compound & space group & case & theory & remark & result \\
\hline
Hf5NbO6 & C2/m & (10-1) surface & ML-r²SCAN & - & WF 2.85 eV \\
NaErO2 & P21/c & - & ML-HSE & 4f levels left out & estimated E_gap 5.18 eV \\
amorphous Si51N44O5 at 2.788 g/cm³ & - & - & ML-r²SCAN & a learned potential made the glass & static relative permittivity εr 10.0 \\
amorphous La63Fe31Ti6 oxynitride with 24% N & - & - & an ML model of a learned potential & - & dens. 5.47 g/cm³ \\
CuAl2 on AlP(110) & - & - & ML-r²SCAN & - & γ_int 1.11 J m-2 \\
Ba2CaWN4 & Fddd & (101) surface, from the bulk band edges & ML-HSE & - & ionization energy 2.49 eV \\
Fe3 La1 O6 & R-3 & oxygen vacancy (v(O)) diffusion, ion charge: -2, path: the easiest & ML-r2SCAN on a learned potential's paths & - & diffusion energy barrier 0.67 eV \\
amorphous Hf88Lu12 oxide & - & - & ML-r2SCAN+rVV10 & a learned potential made the glass & elastic modulus 147 GPa \\